ML-r2SCAN+rVV10 gives Pm-3m TmTl(111) on F-43m AlP(111)B (remark: this method failed a lab check) a work per unit area to separate the interface into two free surfaces of 2.33 J m⁻². ML-r2SCAN+rVV10 gives hexagonal BeO(10-10) on top of HfO2(100) (Pca21) (remark: this method failed a lab check) a work per unit area to separate the interface into two free surfaces of 1.56 J m⁻². ML-r2SCAN+rVV10 predicts that R-3c Al2O3(0001) on F-43m BN(100) (remark: this method failed a lab check) has a work per unit area to separate the interface into two free surfaces of 2.64 J m⁻². ML-r2SCAN+rVV10 gives hexagonal CaIn2P2(0001) on top of rhombohedral TlErS2(0001) (remark: this method failed a lab check) a work per unit area to separate the interface into two free surfaces of 0.52 J m⁻². ML-r2SCAN+rVV10 predicts that tetragonal CuInSe2(101) on top of tetragonal CaHI(001) (remark: this method failed a lab check) has a work per unit area to separate the interface into two free surfaces of 0.15 J m⁻². ML-r2SCAN+rVV10 gives rhombohedral BaTiO3(11-20) on top of orthorhombic SrV2O6(001) (remark: this method failed a lab check) a work per unit area to separate the interface into two free surfaces of 1.19 J m⁻². ML-r2SCAN+rVV10 predicts that tetragonal Ir3Si(001) on top of orthorhombic Si2N2O(100) (remark: this method failed a lab check) has a work per unit area to separate the interface into two free surfaces of 3.15 J m⁻². ML-r2SCAN+rVV10 predicts that orthorhombic NiSb2(010) on top of cubic SiGe(110) (remark: this method failed a lab check) has a work per unit area to separate the interface into two free surfaces of 1.59 J m⁻². ML-r2SCAN+rVV10 predicts that tetragonal NbP(001) on top of cubic ScPtSb(110), fit 2 (remark: this method failed a lab check) has a work per unit area to separate the interface into two free surfaces of 3.01 J m⁻². ML-r2SCAN+rVV10 predicts that hexagonal NiAs(10-10) on top of orthorhombic HfSi(210) (remark: this method failed a lab check) has a work per unit area to separate the interface into two free surfaces of 1.95 J m⁻². ML-r2SCAN+rVV10 gives hexagonal PtSb(10-10) on top of orthorhombic K2Se3(010) (remark: this method failed a lab check) a work per unit area to separate the interface into two free surfaces of 0.54 J m⁻². ML-r2SCAN+rVV10 gives hexagonal Co(0001) on top of tetragonal NbAs(001) (remark: this method failed a lab check) a work per unit area to separate the interface into two free surfaces of 4.47 J m⁻². ML-r2SCAN+rVV10 gives Cmcm YGe(001) on I4/mmm Sr3Ti2O7(001) (remark: this method failed a lab check) a work per unit area to separate the interface into two free surfaces of 1.11 J m⁻². ML-r2SCAN+rVV10 gives cubic Ni3Si(110) on top of orthorhombic Sr3P4(010) (remark: this method failed a lab check) a work per unit area to separate the interface into two free surfaces of 2.59 J m⁻². ML-r2SCAN+rVV10 gives P63/mmc Cr2AlC(0001) on P-3m1 CaI2(0001) (remark: this method failed a lab check) a work per unit area to separate the interface into two free surfaces of 0.54 J m⁻². ML-r2SCAN+rVV10 gives P6/mmm HfB2(10-11) on I4/mcm CuAl2(110) (remark: this method failed a lab check) a work per unit area to separate the interface into two free surfaces of 2.84 J m⁻².